Task: estimate the ML-r2SCAN+rVV10 result for Sn(100) on V-terminated VB2(0001) (remark: this method failed a lab check).
Answer: min(W_sep, 2γ_metal) 1.19 J m⁻²

Q: What does ML-r2SCAN+rVV10 give for Ni(111) on AlF3(01−12) (remark: this method failed a lab check)?
A: The min(W_sep, 2γ_metal) is 0.447 J m⁻².

Q: What does ML-r2SCAN+rVV10 give for In(101) on GeO2(101) (rutile structure) (remark: this method failed a lab check)?
A: The min(W_sep, 2γ_metal) is 0.99 J m⁻².

Q: What does ML-r2SCAN+rVV10 give for Al(111) on Sr-terminated SrZrO3(010) (remark: this method failed a lab check)?
A: The min(W_sep, 2γ_metal) is 0.95 J m⁻².

Task: estimate the ML-r2SCAN+rVV10 result for Pd(111) on HfSi2(101) (C49 structure) (remark: this method failed a lab check).
Answer: min(W_sep, 2γ_metal) 3.75 J m⁻²

Task: estimate the ML-r2SCAN+rVV10 result for Pd(111) on MgO(001) (remark: this method failed a lab check).
Answer: min(W_sep, 2γ_metal) 1.04 J m⁻²

Task: estimate the ML-r2SCAN+rVV10 result for Ir(111) on ZrN(001) (rock salt structure) (remark: this method failed a lab check).
Answer: min(W_sep, 2γ_metal) 3.90 J m⁻²

Task: estimate the ML-r2SCAN+rVV10 result for RuAl(110) on Ta-terminated tungsten carbide-type TaN(10−11) (remark: this method failed a lab check).
Answer: min(W_sep, 2γ_metal) 4.43 J m⁻²

Q: What does ML-r2SCAN+rVV10 give for Pt3Sn(111) on LiAlO2(100) (remark: this method failed a lab check)?
A: The min(W_sep, 2γ_metal) is 0.61 J m⁻².

Q: What does ML-r2SCAN+rVV10 give for Bi(0001) on MoB2(10−14) (remark: this method failed a lab check)?
A: The min(W_sep, 2γ_metal) is 0.61 J m⁻².

Q: What does ML-r2SCAN+rVV10 give for Al(111) on W2B(101) (remark: this method failed a lab check)?
A: The min(W_sep, 2γ_metal) is 2.04 J m⁻².

Q: What does ML-r2SCAN+rVV10 give for V(110) on PdSi(111) (remark: this method failed a lab check)?
A: The min(W_sep, 2γ_metal) is 4.18 J m⁻².

Task: estimate the ML-r2SCAN+rVV10 result for Tl(0001) on Si2N2O(010) (sinoite structure) (remark: this method failed a lab check).
Answer: min(W_sep, 2γ_metal) 0.83 J m⁻²

Task: estimate the ML-r2SCAN+rVV10 result for Sb(0001) on BaF2(110) (remark: this method failed a lab check).
Answer: min(W_sep, 2γ_metal) 0.210 J m⁻²

Q: What does ML-r2SCAN+rVV10 give for Ag(001) on B2O3(01−11) (remark: this method failed a lab check)?
A: The min(W_sep, 2γ_metal) is 0.348 J m⁻².

Q: What does ML-r2SCAN+rVV10 give for Ni(111) on CoSi(110) (remark: this method failed a lab check)?
A: The min(W_sep, 2γ_metal) is 3.84 J m⁻².

Task: estimate the ML-r2SCAN+rVV10 result for CuZn(110) on O-terminated PtCoO2(0001) (remark: this method failed a lab check).
Answer: min(W_sep, 2γ_metal) 2.83 J m⁻²

Q: What does ML-r2SCAN+rVV10 give for Tl(0001) on HfC(110) (rock salt structure) (remark: this method failed a lab check)?
A: The min(W_sep, 2γ_metal) is 0.92 J m⁻².

Q: What does ML-r2SCAN+rVV10 give for Rh(111) on Ta-terminated Ta2N(10−11) (remark: this method failed a lab check)?
A: The min(W_sep, 2γ_metal) is 5.4 J m⁻².

Task: estimate the ML-r2SCAN+rVV10 result for Nb(110) on GeO2(100) (rutile structure) (remark: this method failed a lab check).
Answer: min(W_sep, 2γ_metal) 3.31 J m⁻²

Q: What does ML-r2SCAN+rVV10 give for Ca(111) on CoSi(001) (remark: this method failed a lab check)?
A: The min(W_sep, 2γ_metal) is 1.10 J m⁻².

Q: What does ML-r2SCAN+rVV10 give for In(101) on β-gallia-type Al2O3(100) (remark: this method failed a lab check)?
A: The min(W_sep, 2γ_metal) is 0.357 J m⁻².

Task: estimate the ML-r2SCAN+rVV10 result for Cr(110) on PdSi(111) (remark: this method failed a lab check).
Answer: min(W_sep, 2γ_metal) 3.63 J m⁻²

Q: What does ML-r2SCAN+rVV10 give for TiN(001) on B-terminated VB2(0001) (remark: this method failed a lab check)?
A: The min(W_sep, 2γ_metal) is 2.33 J m⁻².